Surrogate-model predictions

Pm-3m YPt3(110) on P-421c Pd4S(100)
functional: ML-estimated r²SCAN+rVV10
work of separation W_sep: 3.5 J m⁻²